None of the values below was calculated or measured; each is a machine-learned estimate of what the named method would yield. Some random noise has been added.

For substitutional antimony at the buried interface of yttrium antimonide-covered germanium(001) (remark: an idealized interface), the solute segregation energy (energy with the dopant at its preferred interface site less that with it in the semiconductor) expected from surrogate r2SCAN is -1.06 eV.
The value we adopt for the surrogate HSE06 binding energy (positive if they attract) (between neutral defects) of interstitial nitrogen next to barium replacing germanium (Nᵢ–Ba_Ge) in zinc-blende Si₀.₅Ge₀.₅ (F4̄3m, alloy with ordered site occupancy) is 2.5 eV.
Surrogate HSE06 puts the binding energy (positive if they attract) (between neutral defects) for a pair made of Nb on the Be site and Pt on the Be site in wurtzite BeO (P6_3mc, No. 186) at 3.1 eV.
Here the pair binding energy for neutral defects (positive means attraction) for interstitial H next to interstitial Ru in bixbyite In2O3 (Ia-3) is given by surrogate HSE06 as 0.3 eV.
Q: What is the surrogate r2SCAN minimum segregation energy (interface minus semiconductor interior, at the most favourable site) for one palladium atom in an interstitial position in the interfacial region of antimony (arsenic type)/SiGe(110) (remark: an idealized interface)? A: -1.5 eV.
As for the Cd(Si)–Ta(Ge) pair in zinc-blende SiGe (atomically ordered alloy), the binding energy E_b (positive if bound) for neutral defects with surrogate HSE06 comes out at about 1.1 eV.
Applied to In on Ge's site next to Li on Si's site in zinc-blende SiGe (F-43m, an ordered alloy), surrogate HSE06 gives the E_bind for neutral defects (positive means attraction) as 1.0 eV.
